Machine-learning estimates, not calculations

Task: estimate the surrogate r2SCAN+rVV10 result for hexagonal MoP(10-11) on a tetragonal Ta2Ni(110) substrate.
Answer: work of separation 5.05 J/m²

Q: What does surrogate r2SCAN+rVV10 give for tetragonal VNi3(112) on a L12 ThRh3(111) substrate?
A: The work of separation is 4.28 J/m².

Task: estimate the surrogate r2SCAN+rVV10 result for cementite-type Cr3C(011) on a cubic ZnS(100) substrate (remark: this method failed a lab check: work of separation).
Answer: work of separation 2.33 J/m²

Q: What does surrogate r2SCAN+rVV10 give for orthorhombic CaAg(001) on a double perovskite Ca3WO6(010) substrate (remark: this method failed a lab check: work of separation)?
A: The work of separation is 1.6 J/m².

Q: What does surrogate r2SCAN+rVV10 give for I4/mmm MoSi2(001) on F-43m AlSb(100) (remark: this method failed a lab check: work of separation)?
A: The work of separation is 1.86 J/m².

Q: What does surrogate r2SCAN+rVV10 give for a Tl(0001) coating on B-terminated YB2(0001) (remark: this method has passed no lab check, and failed one on pairs that react)?
A: The work of separation is 2.11 J/m².

Q: What does surrogate r2SCAN+rVV10 give for F-43m GaSb(100) on Fm-3m PbS(110)?
A: The work of separation is 0.8 J/m².

Task: estimate the surrogate r2SCAN+rVV10 result for P42/mnm MoO2(100) on Ima2 Ca2Al2O5(110) (remark: this method failed a lab check: work of separation).
Answer: work of separation 1.22 J/m²

Q: What does surrogate r2SCAN+rVV10 give for Pm-3m YPd3(100) on Fm-3m NdSe(100)?
A: The work of separation is 2.54 J/m².

Q: What does surrogate r2SCAN+rVV10 give for B2 TlCl(100) on a monoclinic BiO2(100) substrate?
A: The work of separation is 0.8 J/m².

Task: estimate the surrogate r2SCAN+rVV10 result for cubic Cu3Au(111) on a TiAl3-type NbGa3(001) substrate.
Answer: work of separation 2.8 J/m²

Task: estimate the surrogate r2SCAN+rVV10 result for tetragonal TlInTe2(100) on a cubic InAs(111)A substrate.
Answer: work of separation 0.67 J/m²

Q: What does surrogate r2SCAN+rVV10 give for trigonal Se(10-10) on a monoclinic Nb2O5(001) substrate?
A: The work of separation is 0.27 J/m².

Q: What does surrogate r2SCAN+rVV10 give for inverse perovskite Ti3AlN(110) on a 2H delafossite AgAlO2(10-10) substrate (remark: this method failed a lab check: work of separation)?
A: The work of separation is 3.39 J/m².

Task: estimate the surrogate r2SCAN+rVV10 result for Pnma Ni2Si(001) on Fmmm Cs2P3(100) (remark: this method failed a lab check: work of separation).
Answer: work of separation 1.18 J/m²

Q: What does surrogate r2SCAN+rVV10 give for Fm-3m DyH2(110) on P42/mnm MgF2(110) (remark: this method failed a lab check: work of separation)?
A: The work of separation is 0.9 J/m².

Q: What does surrogate r2SCAN+rVV10 give for orthorhombic Bi2SiO5(100) on a monoclinic HfZrO4(10-2) [ferroelectric hafnia (210)] substrate?
A: The work of separation is 1.86 J/m².

Task: estimate the surrogate r2SCAN+rVV10 result for Fm-3m Au(111) on R-3m KLuS2(0001) (remark: this method failed a lab check: work of separation).
Answer: work of separation 0.46 J/m²

Q: What does surrogate r2SCAN+rVV10 give for a Ni(001) coating on Ta-terminated TaB2(0001) (remark: this method has passed no lab check, and failed one on pairs that react)?
A: The work of separation is 5.43 J/m².

Q: What does surrogate r2SCAN+rVV10 give for tetragonal PbTiO3(100) on an orthorhombic SrCaSn(100) substrate?
A: The work of separation is 1.33 J/m².

Q: What does surrogate r2SCAN+rVV10 give for P63/mmc MoTe2(0001) on Pmmm KAuO2(010)?
A: The work of separation is 0.19 J/m².

Q: What does surrogate r2SCAN+rVV10 give for AlB2-type YbSi2(11-20) on a B3 BeTe(111)B substrate (remark: this method failed a lab check: work of separation)?
A: The work of separation is 1.26 J/m².

Q: What does surrogate r2SCAN+rVV10 give for tetragonal LaCuOSe(102) on a tetragonal MnO2(100) substrate?
A: The work of separation is 0.98 J/m².

Q: What does surrogate r2SCAN+rVV10 give for tetragonal Ta2Ni(211) on an orthorhombic YSi(010) substrate?
A: The work of separation is 3.1 J/m².